Learned estimates of DFT results for real and hypothetical materials (not calculations).

Ac₂Ti₃O₉ (P3̄m1) was studied in ML-GW (G0W0@r²SCAN), where its predicted energy gap equals 3.74 eV.

Within ML-HSE, TbIrSe₃ (Pnma) (remark: 4f levels left out) is found to have a predicted energy gap of 1.16 eV.

Ca2Y3N3H4 (I4/mmm) was studied in ML-HSE, where its predicted energy gap equals 1.05 eV.

Ba₆SrHf(BO₃)₆ (R3̄) was studied in ML-HSE, where its predicted energy gap equals 6.27 eV.

SrNiPdO₄ (Imma) was studied in ML-HSE, where its predicted energy gap equals 1.71 eV.

Li₂Ca₂MgSn₂S₆ (R3̄m) was studied in ML-DD-RSH-CAM with spin-orbit coupling, where its predicted energy gap equals 2.00 eV.

Within ML-HSE, Rb₃Sr₂NbO₆ (C2/m) is found to have a predicted energy gap of 4.71 eV.

Eu₂CuO₂Bi (R3̄m) was studied in ML-HSE, where its predicted energy gap equals 0.00 eV.

Within ML-HSE, K₃TlGe₂Se₆ (Cm) is found to have a predicted energy gap of 2.59 eV.

Within ML-HSE, Cd(OCN)₂ (P3̄m1) is found to have a predicted energy gap of 5.07 eV.

Within ML-GW (G0W0@r²SCAN), K₃Rb₃Li₄Mo₃O₁₄ (C2/m) is found to have a predicted energy gap of 7.08 eV.

Rb₄ZnTe₅ (Ibam) was studied in ML-HSE06 with spin-orbit coupling, where its predicted energy gap equals 1.46 eV.

LiSiSe₂ (Pbam) was studied in ML-HSE, where its predicted energy gap equals 2.54 eV.

Li₅Cu₅Ag₂Ge₂F₂₄ (C2/m) was studied in ML-HSE, where its predicted energy gap equals 1.87 eV.

Within ML-HSEsol, TlAcS₂ (R3̄m) is found to have a predicted energy gap of 2.66 eV.

ScZn6IO12 (Pa-3) was studied in ML-HSE, where its predicted energy gap equals 3.12 eV.

Within ML-HSE, La₃IBr₆ (C2) is found to have a predicted energy gap of 1.03 eV.

Within ML-HSE, K₂RuO(P₂O₇) (P4bm) is found to have a predicted energy gap of 2.84 eV.

RbLi₃Zr₂O₆ (C2/m) was studied in ML-HSE, where its predicted energy gap equals 5.81 eV.

AlAsPCl₁₃ (P4/nmm) was studied in ML-HSE, where its predicted energy gap equals 3.41 eV.

Fe₈RuS₈ (Fm3̄m) was studied in ML-HSE, where its predicted energy gap equals 0.06 eV.

ScRhIrSb (F4̄3m) was studied in ML-HSE, where its predicted energy gap equals 0.00 eV.

Within ML-HSE, Nb₁₂V₃Mo₁₀Pt₆Rh₅ (Immm) is found to have a predicted energy gap of 0.00 eV.

GeSr₃P₂I₂ (Cm) was studied in ML-HSE, where its predicted energy gap equals 1.43 eV.

AgCuAs₂Te₃ (Cm) was studied in ML-HSEsol, where its predicted energy gap equals 0.00 eV.

Within ML-DD-r²SCANH, RbPrCdSe3 (Cmcm) (remark: 4f levels left out) is found to have a predicted energy gap of 3.48 eV.

BaYCu₃Ge₂O₈ (P3) was studied in ML-HSE, where its predicted energy gap equals 2.71 eV.

Within ML-GW (G0W0@HSE06), NaYGa₆S₁₀ (P2₁/m) is found to have a predicted energy gap of 3.22 eV.

Within ML-HSE, KNiH3 (P63/mmc) is found to have a predicted energy gap of 2.10 eV.

Within ML-HSE, BaSr₄Mo₃O₁₆ (Cmcm) is found to have a predicted energy gap of 4.49 eV.

Within ML-HSE, LaCe₂CuN₄ (Cmcm) is found to have a predicted energy gap of 1.60 eV.

TiGe₃O₈ (C2/m) was studied in ML-G0W0 with spin-orbit coupling, where its predicted energy gap equals 3.93 eV.